Mg9Sn5 in R-3 was studied in ML-DFT (r2SCAN), where its plasma frequency equals 1.62 eV.